Ag2SnTeS2 (space group Imm2), Te vacancy / ML-DFT-HSE06 (remark: further charges may be stable) / (1-/0) defect level above the top of the valence band 0.84 eV
Co1 Cu2 S4 Si1 (space group Pmn2$_{1}$) / ML-r2SCAN+rVV10 / G 37.0 GPa
silicon scandium magnesium oxide glass (Si$_{0.45}$Sc$_{0.41}$Mg$_{0.14}$O$_{1.655}$) / ML-DFT-r2SCAN (remark: a learned potential made the glass) / predicted E$_{g}$ (with band tails) 4.29 eV
Ba1 La5 Te8 (space group I$\bar{4}$) / ML-r2SCAN+rVV10 / predicted bandgap energy 0.00 eV
CuTc on amorphous Al2O3 / ML-DFT-r2SCAN (remark: a learned potential made the glass; this method failed a lab check) / eWF 4.11 eV
C6 Mg2 Mo6 Ni3 Y4 (space group P$\bar{3}$c1) / ML-DFT-r2SCAN / G 69 GPa
tetragonal TiAl$_{3}$(001) on a tetragonal Ba$_{2}$TiSi$_{2}$O$_{8}$(100) substrate / ML-r2SCAN+rVV10 with HSE06 band edges (remark: this method failed a lab check) / electron barrier height 1.05 eV
I4/mmm Ca4Sb2O(001) on R-3c CaCO3(0001) / ML-r2SCAN+rVV10 with HSE06 band edges / valence band offset ΔE$_{v}$ (positive if lower in CaCO$_{3}$) 4.30 eV
In1 Mg1 Pt1 Rh1 (space group F$\bar{4}$3m) / ML-DFT-r2SCAN / G 41.9 GPa
amorphous Ge30As14Si13Se34Te9 / ML-r2SCAN+D3 (remark: a learned potential made the glass) / per-atom formation energy -0.08 eV atom⁻¹
Hf-Y-H glass (39 at.% Y and 12 at.% H, balance Hf, mass density 2.728 g cm⁻³) / ML-r2SCAN+rVV10 (remark: a learned potential made the glass) / E-modulus 81 GPa
ZrNSb (space group P4/nmm) / ML-r2SCAN+D4 / G 38.3 GPa